Values estimated by a neural network for materials that may not exist

When the TcSn–a-ZrO₂ interface is calculated with ML-r2SCAN (remark: a learned potential made the glass), the rigid work of separation is 0.4 J/m^2.